Estimated by a model fitted to DFT

ML-HSE06 run on polar orthorhombic HfO2, one Te atom in place of a host O atom next to the F interstitial finished: binding energy for Te_O(0) + F_i(-1) → Te_O–F_i(-1) = 0.66 eV
ML-HSE06 run on bulk hexagonal BN, complex of chlorine replacing a nitrogen atom and fluorine substituting for nitrogen finished: fixed-charge binding energy for Cl_N(0) + F_N(-1) → Cl_N–F_N(-1) = 2.21 eV